Surrogate-model predictions

At the surrogate r2SCAN+rVV10 level, Mo3B2 (201)/titanium diselenide (0001) shows a work of separation of 1.36 J/m². At the surrogate r2SCAN+rVV10 level, R-3m CuRhO2(10-14) on Pm-3m Ca3SnO(110) shows a work of separation of 3.01 J/m².